Estimates, from a fitted model

For each compound: ML-estimated band gap [eV]; ML-estimated Debye temperature Θ_D [K]; ML-estimated enthalpy of formation [eV/atom]
NiO10Te2Tl6 = 2.41, 196, -1.02
K1.92Cs0.08Nd2Ir3S10 = 1.34, 242, -1.19
CsYbCr0.16Mo1.84O8 = 3.42, 274, -2.57
ClSY = 3.83, 252, -2.52
AlEr3S6 = 2.98, 294, -2.09
Cs4Cu2HgS17Sn6 = 1.76, 189, -0.74
Cd0.2Ga0.8Sb0.96Te0.04 = 0.58, 240, -0.18
SiSe0.97O0.03 = 1.63, 238, -0.40
AgBa4GaSe6 = 2.31, 201, -1.71
Ba0.99Sr0.01Mg2As2 (space group P-3m1, trigonal) = 1.54, 315, -1.09
AsIO = 2.54, 161, -0.77
Mg0.8Cu0.2Zr2O5 = 3.17, 566, -3.49
LiAg0.3TeP0.7 = 1.15, 211, -0.54
Sn0.6Sr0.4F2 = 4.54, 239, -3.06
BiFe3Rb4Se7 = 0.95, 166, -0.86
Sn0.95Si0.05PtSe4 = 1.04, 202, -0.40
Cl6HfRb2 = 5.25, 161, -2.30
KO8Rb3W2 = 5.53, 197, -2.34
AgBiBr2S = 1.48, 153, -0.53
MoSe1.43Te0.57 (space group P63/mmc, hexagonal) = 1.37, 242, -0.64
Mn7O15Sr3 = 1.71, 479, -2.36
Ce2Si4O11 = 4.08, 491, -3.41
As2Br3La5Se9 = 1.90, 209, -1.66
In0.9Ho0.1AsO4 = 4.10, 376, -1.79